# Output of a DFT surrogate for real and hypothetical materials (not calculations)

When La2Mg4RuCu (Amm2) is calculated with ML-r2SCAN, the G is 23.9 GPa.
When Pa₂GaC₂ (protactinium gallium carbide) (No. 139) is calculated with ML-r2SCAN, the G is 79 GPa.
When intermetallic Pd₅Au₆Sn (No. 71) is calculated with ML-r2SCAN, the G is 34.3 GPa.
We ran ML-r2SCAN on CsNa2Be6(BO3)5 (C2) and found that its G is 38.5 GPa.